Within ML-DFT-r2SCAN, glassy Al0.57Hf0.43O0.93N0.52 (remark: a learned potential made the glass) is found to have a total dielectric constant (electronic + ionic) of 15.1.
amorphous Si85Al15 oxide was studied in ML-r2SCAN+rVV10 (remark: a learned potential made the glass), where its E equals 72 GPa.
Titanium interstitial migration in TbTiMn2 (P-3m1, No. 164) (path: the easiest) was studied in ML-r2SCAN on a learned potential's paths, where its migration barrier Em equals 0.52 eV.
Within ML-r2SCAN+U, Mo2WO6 (Pbcn) (at 300 K) is found to have a monoisotopic lattice thermal conductivity of 12.8 W/m·K.